Estimated by a model fitted to DFT

## α-Al2O3, mobile interstitial Ta with charge +1
surrogate r2SCAN results
hopping barrier for long-range diffusion: 2.78 eV